Values estimated by a neural network for known or invented materials:

Within ML-r2SCAN, orthorhombic La2Pt2Sn (#71) is found to have a resistivity scaling figure of merit ρλ for the best axis of 20 ×10⁻¹⁶ Ω m².

Within ML-r2SCAN, tetragonal Ti15Zn6Si3As2P (#123) is found to have a resistivity scaling figure of merit ρλ for the best axis of 19 ×10⁻¹⁶ Ω m².

rhombohedral Ca3ZnSb8Pt8 (#146) was studied in ML-r2SCAN, where its resistivity scaling figure of merit ρλ for the best axis equals 24 ×10⁻¹⁶ Ω m².

Within ML-r2SCAN, hexagonal Sc4AuC2P (#187) is found to have a resistivity scaling figure of merit ρλ for the best axis of 22 ×10⁻¹⁶ Ω m².

Within ML-r2SCAN, tetragonal Ca6V3Si9Pt12Au (#115) is found to have a resistivity scaling figure of merit ρλ for the best axis of 25 ×10⁻¹⁶ Ω m².

Within ML-r2SCAN, WMo4Al3 (P4/mmm) is found to have a resistivity scaling figure of merit ρλ for the best axis of 11 ×10⁻¹⁶ Ω m².

Within ML-r2SCAN, tetragonal Y2Te3Ga5 (#100) is found to have a resistivity scaling figure of merit ρλ for the best axis of 22 ×10⁻¹⁶ Ω m².

tetragonal Y2Ni4CuGe3 (#115) was studied in ML-r2SCAN, where its resistivity scaling figure of merit ρλ for the best axis equals 10 ×10⁻¹⁶ Ω m².

Within ML-r2SCAN, hexagonal Ta4C2SbP (#187) is found to have a resistivity scaling figure of merit ρλ for the best axis of 12 ×10⁻¹⁶ Ω m².

tetragonal FeMg9Al2 (#123) was studied in ML-r2SCAN, where its resistivity scaling figure of merit ρλ for the best axis equals 13 ×10⁻¹⁶ Ω m².

Within ML-r2SCAN, orthorhombic Pd8GaTe2 (#71) is found to have a resistivity scaling figure of merit ρλ for the best axis of 15 ×10⁻¹⁶ Ω m².

Within ML-r2SCAN, monoclinic Mg4Pt5In (#12) is found to have a resistivity scaling figure of merit ρλ for the best axis of 10 ×10⁻¹⁶ Ω m².

hexagonal ZrMn3B2 (#191) was studied in ML-r2SCAN, where its resistivity scaling figure of merit ρλ for the best axis equals 8 ×10⁻¹⁶ Ω m².

Within ML-r2SCAN, tetragonal Mg3Nb2Al6Ru (#123) is found to have a resistivity scaling figure of merit ρλ for the best axis of 17 ×10⁻¹⁶ Ω m².

Ca2Ag7In (P-4m2) was studied in ML-r2SCAN, where its resistivity scaling figure of merit ρλ for the best axis equals 13 ×10⁻¹⁶ Ω m².

tetragonal Y4RhPd5 (#123) was studied in ML-r2SCAN, where its resistivity scaling figure of merit ρλ for the best axis equals 13 ×10⁻¹⁶ Ω m².

Within ML-r2SCAN, triclinic Mg2Rh3Sb (#1) is found to have a resistivity scaling figure of merit ρλ for the best axis of 16 ×10⁻¹⁶ Ω m².

BaMgAuAl2 (I4mm) was studied in ML-r2SCAN, where its resistivity scaling figure of merit ρλ for the best axis equals 13 ×10⁻¹⁶ Ω m².

Within ML-r2SCAN, monoclinic Mn5In18Ga3Sn22 (#8) is found to have a resistivity scaling figure of merit ρλ for the best axis of 21 ×10⁻¹⁶ Ω m².

monoclinic BaGaN (#12) was studied in ML-r2SCAN+rVV10, where its resistivity scaling figure of merit ρλ for the best axis equals 27 ×10⁻¹⁶ Ω m².

Within ML-r2SCAN, orthorhombic Zr15In18CuSn2 (#38) is found to have a resistivity scaling figure of merit ρλ for the best axis of 21 ×10⁻¹⁶ Ω m².

Y4CS (P2/m) was studied in ML-r2SCAN, where its resistivity scaling figure of merit ρλ for the best axis equals 27 ×10⁻¹⁶ Ω m².

tetragonal Y2HfGa9 (#123) was studied in ML-r2SCAN, where its resistivity scaling figure of merit ρλ for the best axis equals 12 ×10⁻¹⁶ Ω m².

orthorhombic dicobalt boride (#62) was studied in ML-r2SCAN, where its resistivity scaling figure of merit ρλ for the best axis equals 11 ×10⁻¹⁶ Ω m².